Values estimated by a neural network.

ML-DFT (r2SCAN) run on HoNaF4 [I4/mcm], neutral vacant F site, F-rich conditions finished: ΔEf = 6.97 eV
ML-r²SCAN+rVV10 run on In2SiAgICl4 [P-3m1] finished: electron effective mass m* = 0.44 m_e
ML-DFT (r2SCAN) run on tantalum in aluminum at 850 K finished: Gibbs energy of GB segregation = -0.31 eV
ML-r²SCAN+U run on Ni2Cu2GeO6 [C2/m] finished: electron effective mass m* = 5.2 m_e
ML-r²SCAN+U run on FeTiB2O6 [P2/c], neutral vacant Ti site, Ti-rich conditions finished: ΔEf = 8.73 eV
ML-hybrid DFT (HSE06) run on Ga2SrAs2 [P2/m], Ge substituting for As (remark: further charges may be stable) finished: acceptor ionization energy (0/−1) = 0.00 eV
ML-r²SCAN with HSE06's shift run on germanium-tellurium-sulfur glass (31 at.% Ge, 22 at.% Te and 47 at.% S) (remark: a learned potential made the glass; this method failed a lab check) finished: predicted Tauc-plot optical bandgap = 1.22 eV
ML-DFT (r2SCAN) run on WTa3 [Fm-3m] finished: bulk resistivity at room temperature = 9.6 μΩ-cm
ML-DFT (r2SCAN) run on K8Zn11GeS16 [C2], Ge and Zn on each other's sites, charge: 0 finished: formation energy of a close antisite pair = 0.62 eV
ML-DFT (r2SCAN) run on Ga2AsSb (110)/MoN interface finished: interface energy = -2.18 J/m^2
ML-DFT (r2SCAN) run on BiW/amorphous ZrO2 interface, with 2 O/nm² at the interface (remark: a learned potential made the glass; this method failed a lab check) finished: EWF = 4.36 eV
ML-r²SCAN+rVV10 run on NiBi2PbO6 [P21/c] finished: shear modulus = 54 GPa